ML-DFT (r2SCAN) gives Sn7Bi5P2Ir9Pd7 (R-3) a K0 of 145 GPa.
ML-DFT (r2SCAN) gives TiPd3In (P4/mmm, tetragonal) a K0 of 160 GPa.